These calculated values have been blurred a little, so none is exact

disilicon dinitride oxide [Cmc2$_{1}$], F–O defect pair (F$_{O}$–O$_{N}$) by approximate hybrid DFT (HSE06) → charge-state transition level (0/+2) under the CBM 3.95 eV
2H-tungsten(IV) selenide, Re–vacancy defect pair (Re$_{W}$–V$_{W}$) by approximate hybrid DFT (HSE06) → charge-state transition level (-1/0) under the CBM 0.98 eV
hafnium zirconate [Pc], Mg–Si defect pair (Mg$_{Hf}$–Si$_{Hf}$), ordered alloy phase by approximate hybrid DFT (HSE06) (remark: the host may rearrange around Mg_Hf–Si_Hf(0)) → charge-state transition level (-2/0) under the CBM 4.11 eV
beta-gallium sesquioxide, Be–Sn defect pair (Be$_{Ga}$–Sn$_{Ga}$) by approximate hybrid DFT (HSE06) → charge-state transition level (0/+1) under the CBM 3 eV